Machine-learning estimates, not calculations

At the surrogate r2SCAN+rVV10 level, F-43m BeTe(111)A on P-3m1 CaZn2P2(0001) shows a work of interfacial separation of 0.92 J/m^2. At the surrogate r2SCAN+rVV10 level, ZrMo2(100) on Ru2Si(001) shows a work of interfacial separation of 4.93 J/m^2.